LiBi₄RhO₈ (010) surface [Cmmm, No. 65]
functional: ML-r²SCAN
VBM depth below vacuum: 3.8 eV

La₅Co₂Ni [I4/mcm, No. 140]
functional: ML-r²SCAN
predicted bandgap: 0.0 eV